Estimates, from a fitted model

Reminder to self: ML-estimated direct gap of Mg0.6Sr0.4TiO3 = 3.7 eV.
As for LiSiSN, its ML-estimated highest zone-center phonon frequency is 897 cm⁻¹.